A fitted model's guesses for possibly hypothetical materials (not calculations):

crystal	method	remark	result
amorphous germanium-selenium (12 at.% Ge and 88 at.% Se)	ML-r2SCAN+D3	a learned potential made the glass	form. energy -0.01 eV atom⁻¹
monolayer MoSSe (Se side down) on Td-WTe2	ML-r2SCAN+rVV10	-	work of separation without relaxation 0.26 J m-2